ML estimates for real and hypothetical materials (not calculations)

1. Sr2HgS3 (Fdd2), Hg and Sr on each other's sites, charge: 0: ML-r2SCAN energy cost of swapping two nearby atoms 1.25 eV
2. AcYO3 (Ibca), Ac and Y on each other's sites, charge: 0: ML-r2SCAN energy cost of swapping two nearby atoms 0.12 eV
3. Ni5Al3 (Cmmm), Al and Ni on each other's sites, charge: 0: ML-r2SCAN energy cost of swapping two nearby atoms 0.85 eV
4. V5Te4 (P3m1), Te and V on each other's sites, charge: 0: ML-r2SCAN energy cost of swapping two nearby atoms 4.61 eV
5. CdZnTe₂ (P4̄m2), Cd_Zn–Zn_Cd double antisite, charge: 0: ML-r2SCAN+rVV10 energy cost of swapping two nearby atoms -0.05 eV
6. ZnLaC₂ (Amm2), Zn_La–La_Zn double antisite, charge: 0: ML-r2SCAN energy cost of swapping two nearby atoms 4.75 eV
7. Sr4MnSn5O16 (C2/m), Sr and Sn on each other's sites, charge: 0: ML-r2SCAN energy cost of swapping two nearby atoms 3.26 eV
8. In₂MgBa₂Sb₄ (C2/m), Sb_Mg–Mg_Sb double antisite, charge: 0: ML-r2SCAN+rVV10 energy cost of swapping two nearby atoms 1.44 eV
9. Ca₄GeN₄ (I4̄), Ca_Ge–Ge_Ca double antisite, charge: 0: ML-r2SCAN energy cost of swapping two nearby atoms 3.86 eV
10. La5CTe4 (I4), La and C on each other's sites, charge: 0: ML-r2SCAN energy cost of swapping two nearby atoms 4.74 eV
11. Cu₃SiO₁₀P₂ (P2₁/m), Cu_Si–Si_Cu double antisite, charge: 0: ML-r2SCAN energy cost of swapping two nearby atoms 3.18 eV
12. GaMgZn (P6̄2m), Ga_Mg–Mg_Ga double antisite, charge: 0: ML-r2SCAN energy cost of swapping two nearby atoms 0.56 eV
13. Heusler TiRu₂Si, Si_Ti–Ti_Si double antisite, charge: 0: ML-r2SCAN energy cost of swapping two nearby atoms 2.02 eV
14. AlNiGe₂ (P2₁/m), Ni_Al–Al_Ni double antisite, charge: 0: ML-r2SCAN energy cost of swapping two nearby atoms 1.65 eV
15. Zr3NO (Pm-3m), Zr and N on each other's sites, charge: 0: ML-r2SCAN energy cost of swapping two nearby atoms 6.98 eV
16. GaNb₅Si₂ (I4/mcm), Ga_Si–Si_Ga double antisite, charge: 0: ML-r2SCAN energy cost of swapping two nearby atoms 0.50 eV